A fitted model's guesses

ML-r2SCAN+rVV10 predicts that La4Te2S3 (space group #64) has an absorption of a small sphere in water (400 to 700 nm) of 6.04 μm²/μm³.
ML-r²SCAN gives SrMn3Ge2 (space group #194) an absorption of a small sphere in water (400 to 700 nm) of 17.0 μm²/μm³.
ML-r²SCAN predicts that La6Ru2Ag (space group #12) has an absorption of a small sphere in water (400 to 700 nm) of 14.2 μm²/μm³.
ML-r2SCAN+rVV10 predicts that KAg5Br8 (space group #82) has an absorption of a small sphere in water (400 to 700 nm) of 3.69 μm²/μm³.
ML-r²SCAN predicts that LaScAg2Si2 (space group #164) has an absorption of a small sphere in water (400 to 700 nm) of 16.2 μm²/μm³.
ML-r²SCAN predicts that Pt3Se (space group #139) has an absorption of a small sphere in water (400 to 700 nm) of 10.7 μm²/μm³.
ML-r²SCAN gives ZnGa2Sn2 (space group #127) an absorption of a small sphere in water (400 to 700 nm) of 4.22 μm²/μm³.
ML-r²SCAN predicts that Y2MgZn4Sn3 (space group #115) has an absorption of a small sphere in water (400 to 700 nm) of 10.8 μm²/μm³.
ML-r²SCAN predicts that CeNiSi (space group #62) has an absorption of a small sphere in water (400 to 700 nm) of 14.3 μm²/μm³.
ML-r²SCAN predicts that La3In2GaBi12 (space group #6) has an absorption of a small sphere in water (400 to 700 nm) of 11.8 μm²/μm³.
ML-r2SCAN+rVV10 predicts that Ca2InBiGe (space group #11) has an absorption of a small sphere in water (400 to 700 nm) of 11.3 μm²/μm³.
ML-r²SCAN predicts that Ba3Mn7Al2 (space group R-3m) has an absorption of a small sphere in water (400 to 700 nm) of 20.1 μm²/μm³.
ML-r²SCAN predicts that Ge4Mn3Zn (space group Pmmm) has an absorption of a small sphere in water (400 to 700 nm) of 12.7 μm²/μm³.
ML-r²SCAN gives Co4MnS8 (space group C2/m) an absorption of a small sphere in water (400 to 700 nm) of 14.6 μm²/μm³.
ML-r²SCAN gives Th6N5 (space group #12) an absorption of a small sphere in water (400 to 700 nm) of 32.6 μm²/μm³.
ML-r²SCAN predicts that Zr3Ti6Al7Au4C2 (space group #8) has an absorption of a small sphere in water (400 to 700 nm) of 14.5 μm²/μm³.
ML-r²SCAN gives Sc3Zn9Fe2Ru9 (space group #221) an absorption of a small sphere in water (400 to 700 nm) of 14.1 μm²/μm³.
ML-r²SCAN gives HfTiRhNi (space group #216) an absorption of a small sphere in water (400 to 700 nm) of 16.1 μm²/μm³.
ML-r²SCAN gives BaNiZnAl (space group #160) an absorption of a small sphere in water (400 to 700 nm) of 28.4 μm²/μm³.
ML-r²SCAN predicts that CoPbSi (space group F-43m) has an absorption of a small sphere in water (400 to 700 nm) of 13.7 μm²/μm³.
ML-r²SCAN gives Y3Pt2Ga3 (space group #189) an absorption of a small sphere in water (400 to 700 nm) of 20.2 μm²/μm³.
ML-r²SCAN predicts that Sb5Ni4Ru (space group P4/mmm) has an absorption of a small sphere in water (400 to 700 nm) of 16.5 μm²/μm³.
ML-r²SCAN gives CuInZn4 (space group #216) an absorption of a small sphere in water (400 to 700 nm) of 5.74 μm²/μm³.
ML-r²SCAN gives Li3Mg3Zn3Ni9Pt2 (space group Fm-3) an absorption of a small sphere in water (400 to 700 nm) of 19.7 μm²/μm³.